Cu migration by the vacancy mechanism in Cu3Ga (Pmmn) (path: the easiest) was studied in ML-r²SCAN on a learned potential's paths, where its Em equals 0.7 eV.
Within ML-r²SCAN, La6Y3Ge2Au3 (C2/m) is found to have an E_f of -0.7 eV per atom.
Within ML-RPBE, the (113) face of Sc3BiMo13P9 (P4/mmm) is found to have a DFT (RPBE) adsorption energy for O* of -1.5 eV.
Pt2Ag4Ir5 (C2/m) was studied in ML-r²SCAN, where its plasma frequency ωp equals 3.9 eV.
In0.125Al0.4375Ga0.4375P0.875Sb0.125/In0.25Al0.75As0.375P0.625 on GaAs(001) was studied in ML-HSE06 with spin–orbit coupling (remark: this method failed a lab check), where its valence band offset Ev(In0.125Al0.4375Ga0.4375P0.875Sb0.125) − Ev(In0.25Al0.75As0.375P0.625) equals 0.3 eV.
Within ML-r²SCAN+rVV10, Sb4Te2SeS3 (Pmc21) is found to have a bulk modulus K of 28 GPa.
Within ML-r²SCAN+rVV10, a Ni(111) contact to PdS2 monolayer is found to have an unrelaxed W_sep of 2.0 J/m2.
I4/m Zr5Te4(110) on P4/nmm WO3(001) was studied in ML-r²SCAN+rVV10 with HSE06 band edges (remark: this method failed a lab check), where its n-SBH equals -0.8 eV.
La4CoNi (P2_1/m) was studied in ML-PBEsol with spin–orbit coupling, where its ρ(300 K) equals 154 μΩ cm.
Within an ML model of a dielectric-dependent hybrid with spin–orbit coupling, the β-Al0.5In0.25Ga1.25O3–β-AlGaO3 heterointerface, pseudomorphic on β-Al1.5Ga0.5O3(−201) (remark: this method failed a lab check) is found to have a valence band offset Ev(β-Al0.5In0.25Ga1.25O3) − Ev(β-AlGaO3) of 0.4 eV.
Within ML-HSE06 with spin–orbit coupling, InAs/In0.5Ga0.5As0.875P0.125 on In0.875Al0.125As(001) (remark: this method failed a lab check) is found to have a valence band offset Ev(InAs) − Ev(In0.5Ga0.5As0.875P0.125) of -0.1 eV.
Within ML-HSE06, a vanadium-for-Zn substitution in MgZnSe2 (Pmn2_1) (remark: further charges may be stable) is found to have an ε(+1/0) − Ev of 1.4 eV.